These calculated values have been blurred a little, so none is exact

We ran approximate HSE06 on the complex formed by a substitutional O impurity at the S site and a substitutional C impurity at the S site in tungstenite (S2W) (P6_3/mmc, no. 194) (remark: C_S–O_S(-1) has its parts in two layers) and found that its Eb (positive if bound) for C_S^{1-} + O_S^{0} → (C_S-O_S)^{1-} is 0.16 eV.
We ran approximate HSE06 on the complex formed by a vacancy on the O sublattice and a substitutional N impurity at the O site in m-HfO2 and found that its Eb (positive if bound) for N_O^{1-} + V_O^{0} → (N_O-V_O)^{1-} is 0.26 eV.